Machine-learning estimates, not calculations

{"compound": "C2/c Ta6S(100)/R-3m Y2C(10-14) stack", "method": "ML-predicted r²SCAN+rVV10", "work of separation [J/m²]": 2.39}
{"compound": "P4/mmm Sr2Nb5O9(001)/Fm-3m TaC(100) stack", "method": "ML-predicted r²SCAN+rVV10", "work of separation [J/m²]": 1.26}
{"compound": "Fd-3m LaRh2(110) on Cmcm ZrSi2(010)", "method": "ML-predicted r²SCAN+rVV10", "work of separation [J/m²]": 4.35}
{"compound": "Fm-3m ThGe(100)/P4/mmm TaRu(101) stack", "method": "ML-predicted r²SCAN+rVV10", "work of separation [J/m²]": 3.13}
{"compound": "Fd-3m MgCu2(110)/Pm-3m CsPbBr3(110) stack", "method": "ML-predicted r²SCAN+rVV10", "remark": "this method failed a lab check: work of separation", "work of separation [J/m²]": 0.8}
{"compound": "Fm-3m Al(110)/P2/c LuTaO4(010) stack", "method": "ML-predicted r²SCAN+rVV10", "remark": "this method failed a lab check: work of separation", "work of separation [J/m²]": 0.8}
{"compound": "Pm-3n Nb3Pt(111)/P6/mmm YGa2(0001) stack", "method": "ML-predicted r²SCAN+rVV10", "work of separation [J/m²]": 4.08}
{"compound": "I41/a BaWO4(001)/P4/nmm TmOI(001) stack", "method": "ML-predicted r²SCAN+rVV10", "work of separation [J/m²]": 0.32}
{"compound": "Cd(0001)/GeO2(100) (rutile type)", "method": "ML-predicted r²SCAN+rVV10", "remark": "this method failed a lab check: a work of adhesion's change between two substrates", "work of separation [J/m²]": 0.53}
{"compound": "Fddd TiSi2(111)/Cmc21 MoP2(010) stack", "method": "ML-predicted r²SCAN+rVV10", "work of separation [J/m²]": 1.78}
{"compound": "Fm-3m Ag(100) on Cc Cu2SiSe3(010)", "method": "ML-predicted r²SCAN+rVV10", "remark": "this method failed a lab check: work of separation", "work of separation [J/m²]": 1.09}
{"compound": "Pm-3m Ti3AlC(100)/I4/mcm Ta2Si(101) stack", "method": "ML-predicted r²SCAN+rVV10", "work of separation [J/m²]": 4.19}
{"compound": "Pnma PtSi(101)/Pm-3m CsPbCl3(110) stack", "method": "ML-predicted r²SCAN+rVV10", "remark": "this method failed a lab check: work of separation", "work of separation [J/m²]": 0.66}
{"compound": "Fd-3m MgCu2(100)/P6/mmm TaB2(10-12) stack", "method": "ML-predicted r²SCAN+rVV10", "work of separation [J/m²]": 3.4}
{"compound": "Pm-3m PrMg(100) on I-42d CuInSe2(101)", "method": "ML-predicted r²SCAN+rVV10", "remark": "this method failed a lab check: work of separation", "work of separation [J/m²]": 2.33}
{"compound": "Fm-3m Co2FeAl(111) on Fm-3m NaBr(100)", "method": "ML-predicted r²SCAN+rVV10", "remark": "this method failed a lab check: work of separation", "work of separation [J/m²]": 0.61}
{"compound": "Rh(001)/fluorite-structured CeO2(111)", "method": "ML-predicted r²SCAN+rVV10", "remark": "this method failed a lab check: a work of adhesion's change between two substrates", "work of separation [J/m²]": 1.91}
{"compound": "I41/amd Mo2N(101) on P42/mnm GeO2(100)", "method": "ML-predicted r²SCAN+rVV10", "remark": "this method failed a lab check: work of separation", "work of separation [J/m²]": 2.67}
{"compound": "P4/mcc NbTe4(110)/P213 RhSi(110) stack", "method": "ML-predicted r²SCAN+rVV10", "work of separation [J/m²]": 1.05}
{"compound": "Fm-3m TiN(100) on Pm-3m MgPd(111)", "method": "ML-predicted r²SCAN+rVV10", "work of separation [J/m²]": 1.75}
{"compound": "Ir(111)/Sc-terminated aluminium diboride-structured ScB2(0001)", "method": "ML-predicted r²SCAN+rVV10", "remark": "this method has passed no lab check, and failed one on pairs that react", "work of separation [J/m²]": 5.14}
{"compound": "I41/amd YSi2(001) on Fd-3m ZrW2(110)", "method": "ML-predicted r²SCAN+rVV10", "work of separation [J/m²]": 4.25}
{"compound": "P63mc InN(11-20)/P-3m1 BaMg2P2(10-11) stack", "method": "ML-predicted r²SCAN+rVV10", "work of separation [J/m²]": 1.37}
{"compound": "P-6m2 TaN(10-11)/R-3m NaLuS2(0001) stack", "method": "ML-predicted r²SCAN+rVV10", "remark": "this method failed a lab check: work of separation", "work of separation [J/m²]": 0.65}
{"compound": "Fm-3m Th(111) on P63/mmc Lu(10-11)", "method": "ML-predicted r²SCAN+rVV10", "work of separation [J/m²]": 2.57}
{"compound": "Im-3m Nb(100)/C2/m CoGe(100) stack", "method": "ML-predicted r²SCAN+rVV10", "work of separation [J/m²]": 3.9}
{"compound": "Pm-3m HoHg(110)/Cmcm InPO4(010) stack", "method": "ML-predicted r²SCAN+rVV10", "remark": "this method failed a lab check: work of separation", "work of separation [J/m²]": 2.72}
{"compound": "P4/mmm TiAl(101)/R-3m B6O(01-12) stack", "method": "ML-predicted r²SCAN+rVV10", "remark": "this method failed a lab check: work of separation", "work of separation [J/m²]": 3.81}
{"compound": "Fm-3m YSe(100)/P-3m1 PtTe2(0001) stack", "method": "ML-predicted r²SCAN+rVV10", "work of separation [J/m²]": 0.97}
{"compound": "P4/mmm TiAl(110)/Fm-3m Fe3Al(100) stack", "method": "ML-predicted r²SCAN+rVV10", "work of separation [J/m²]": 4.73}
{"compound": "Fm-3m NiSi2(111)/P-6m2 WC(10-11) stack", "method": "ML-predicted r²SCAN+rVV10", "work of separation [J/m²]": 3.31}
{"compound": "Fm-3m YP(100)/P42/mnm IrO2(110) stack", "method": "ML-predicted r²SCAN+rVV10", "work of separation [J/m²]": 2.02}